Neural-network predictions for materials that may not exist (not calculations):

When Zr0.47La0.35Nb0.18O1.91 glass is calculated with ML-r2SCAN+rVV10 (remark: a learned potential made the glass), the energy of formation ΔEf is -3.58 eV per atom.
When Fm-3m CaF2(111) on P63/mmc TaS2(0001) is calculated with ML-r2SCAN+rVV10 (remark: this method failed a lab check), the interfacial work of separation is 0.25 J/m^2.
When a (100)-oriented surface of TiTaBi2 [P4bm] is calculated with ML-PBEsol, the surface energy per unit area is 0.59 J/m^2.
We ran ML-r2SCAN+rVV10 with HSE06 band edges on Fm-3m Pt(111) on R-3m LiCoO2(10-14) (remark: this method failed a lab check) and found that its Ec − EF at the interface is 2.07 eV.
When the Bi_Se + Se_Bi antisite pair in Bi8Se9 [R-3m] (charge: 0) is calculated with ML-r2SCAN+rVV10, the defect formation energy E_form of a closely spaced antisite pair is 0.09 eV.
When BeWS4 [I-4] is calculated with ML-r2SCAN+U, the bulk modulus B0 is 17.3 GPa.
When the (010) surface of Rb8Al2O7 [P21/c] is calculated with ML-r2SCAN, the E_vac − E_VBM is 2.08 eV.
We ran ML-r2SCAN on GeSi4 [I41/a] (temperature: 300) and found that its mean κ_lat at 300 K with no phonon–isotope scattering (r2SCAN phonon BTE) is 61 W/m·K.